# Neural-network predictions for possibly hypothetical materials

Calculations on Rh on AlN(0001) with ML-r²SCAN yield an interface energy of 2.3 J/m².
Calculations on ErSi on 4H-SiC(000-1) with ML-r²SCAN yield an interface energy of 2.0 J/m².
With ML-r²SCAN, we obtain for the interface between NbS and GaN(0001) an interface energy of 1.0 J/m².
Calculations on the interface between NbMnGe and AlGaN2(000-1) with ML-r²SCAN yield an interface energy of 2.0 J/m².
Calculations on Rh3Te2 on Si(001) with ML-r²SCAN yield an interface energy of -0.8 J/m².
With ML-r²SCAN, we obtain for the interface between Mo2C and BAs(110) an interface energy of 1.8 J/m².
Calculations on the interface between Fe3Ga and InGaAs2(110) with ML-r²SCAN yield an interface energy of 2.0 J/m².
With ML-r²SCAN, we obtain for the interface between HfC and AlGaAs2(001) an interface energy of 0.8 J/m².
Calculations on the interface between Pd2Si and InAlAs2(110) with ML-r²SCAN yield an interface energy of 0.9 J/m².
With ML-r²SCAN, we obtain for the interface between Y5Sn3 and Ga2AsP(001) an interface energy of -0.9 J/m².
With ML-r²SCAN, we obtain for the interface between MgEr and BeTe(110) an interface energy of -1.0 J/m².
Calculations on Lu on ZnS(110) with ML-r²SCAN yield an interface energy of -4.0 J/m².